| compound | space group | case | method | ionization energy [eV] |
|---|---|---|---|---|
| columbite-(Fe) (FeNb2O6) | - | (010)-oriented surface, from the bulk band edges | ML-hybrid DFT (HSE06) | 6.4 |
| K3Th(PO4)(P2O7) | P-1 | (010) surface, from the bulk band edges | ML-hybrid DFT (HSE06) | 6.8 |
| LaSF | P63/mmc | (0001)-oriented surface, from the bulk band edges | ML-hybrid DFT (HSE06) | 6.3 |
| Zr2N2S | P63/mmc | (10-12)-oriented surface, from the bulk band edges | ML-hybrid DFT (HSE06) | 4.1 |
| Sr2CuGaO3Se | P4/nmm | (100)-oriented surface, from the bulk band edges | ML-hybrid DFT (HSE06) | 3.9 |
| Si(CN2)2 | P-4n2 | (103)-oriented surface, from the bulk band edges | ML-DFT (r2SCAN) | 7.4 |
| Ti3Sn7O20 | Cmmm | (100) surface, from the bulk band edges | ML-DFT (r2SCAN) | 7.9 |